Calculated results with some random noise added

## monoclinic HfO2 (P21/c), nearest-neighbor pair of N replacing an O atom and Al substituting for Hf
approximate HSE06 results
transition level above valence band (+3/+2): 1.82 eV